* BaUIrS6 (space group P-31c): ML-r²SCAN+rVV10 shifted to the HSE06 gap ordinary index no at 589 nm (E ⊥ c) 3.3
* CeOS (space group P4/nmm): ML-r²SCAN shifted to the HSE06 gap ordinary index no at 589 nm (E ⊥ c) 3.4
* AgTl(SH)2 (space group I4/m): ML-r²SCAN+rVV10 shifted to the HSE06 gap ordinary index no at 589 nm (E ⊥ c) 2.7
* PHg2TiO6 (space group R3): ML-r²SCAN shifted to the HSE06 gap ordinary index no at 589 nm (E ⊥ c) 2.7
* CeGdI2Br4 (space group P-6m2): ML-r²SCAN+rVV10 shifted to the HSE06 gap ordinary index no at 589 nm (E ⊥ c) 1.9
* TiMnSiO6 (space group P42nm): ML-r²SCAN shifted to the HSE06 gap ordinary index no at 589 nm (E ⊥ c) 2.5
* K2TlLaF6 (space group R3): ML-r²SCAN shifted to the HSE06 gap + spin-orbit coupling ordinary index no at 589 nm (E ⊥ c) 1.6
* RbIrF6 (space group R-3): ML-r²SCAN shifted to the HSE06 gap ordinary index no at 589 nm (E ⊥ c) 1.7
* Co3ZnMnO6 (space group R-3c): ML-r²SCAN+U shifted to the HSE06 gap ordinary index no at 589 nm (E ⊥ c) 2.4
* Ho3CuSiSe7 (space group P63): ML-r²SCAN shifted to the HSE06 gap ordinary index no at 589 nm (E ⊥ c) 3.0
* InScHfO6 (space group P312): ML-r²SCAN shifted to the HSE06 gap ordinary index no at 589 nm (E ⊥ c) 2.2
* Ra2SbCl (space group R-3m): ML-r²SCAN+rVV10 shifted to the HSE06 gap ordinary index no at 589 nm (E ⊥ c) 2.9